Estimates, from a fitted model

For each compound: ML-estimated thermal conductivity λ [W/(m K)]; ML-estimated shear modulus G [GPa]; ML-estimated volume per atom [Å³]; ML-estimated modulus of compression [GPa]; ML-estimated highest optical phonon frequency [cm-1]
Pb0.94Ag0.06Se | 1.05 24.3 28.4 51 58.8
Pr₀.₀₄Nd₀.₉₆Cd₀.₈Sb₂ | 10.9 29.4 27.3 62 158
TePO₄F | 1.94 27.7 13.54 39.3 1072
Ba₀.₂Sr₀.₈SnO₃ | 3.20 92 13.29 167 758
Cu₁.₁₆Mg₁.₈₄O₈V₂ | 2.81 56 11.19 105 902
NaSi3P3 | 5.6 22.8 21.3 39.5 561
LaTi₁.₉₄NaSi₀.₀₆O₆ (#167) | 2.27 90 11.74 158 873
NiSrP₃O₂N₅ | 5.0 64 12.02 103 1276
RhBa₃S₄Cl | 0.87 21.1 26.7 39.3 395
GaCsBaO₃ | 1.45 26.6 19.51 62 694
Pt₃Ba₄Se₁₀ | 0.82 17.8 27.2 39.4 229
Ag₂CsCl₃ (#62) | 0.180 5.5 29.1 14.9 238
Sn0.15Ca0.85Se | 1.58 32.0 26.1 52 211
Ni₂La₂S₅ | 1.58 36.8 19.35 83 357
Zr0.8Y0.2O1.926 | 2.09 86 12.03 172 769
FeTiGe (F-43m) | 5.7 75 14.19 154 331
AgCsSe | 0.59 10.4 32.6 21.5 155
GaSe₀.₀₅S₀.₉₅ (#194) | 8.5 20.7 21.7 31.8 368
Ti2CuS5 | 1.83 32.1 18.19 87 396
Ni₂Mg₄Y₆Ge₆O₂₇ | 3.11 69 11.70 151 843
BeGeAs₂ | 37.1 55 19.59 78 555
Mn₅B₂O | 10.6 109 9.79 165 707
HgAl₂Te₄ | 1.18 17.9 31.3 33.0 336
Co₀.₂₄₅Zr₁.₁₂Ir₀.₇₃₅Sb₀.₉ | 6.7 73 20.0 151 244
Ag₂CaSiSe₄ | 0.486 14.4 23.9 44.9 413
Ge₀.₆₂Sn₀.₃₈ | 10.5 35.3 26.8 64 261
Cu0.88Na0.1InSe1.5S0.5 | 1.73 20.3 23.6 52 306
ZnO₀.₉₉N₀.₀₁ (#186) | 30.8 44.7 12.02 142 582
Al₂GdSbP₂ | 3.30 37.3 23.3 71 414
KHo0.02Lu0.98W2O8 | 3.01 38.2 12.86 112 929
BiNiLa | 1.79 33.0 24.8 72 163
Ca₀.₈₇Sr₀.₁₃F₂ | 4.71 40.0 13.80 81 379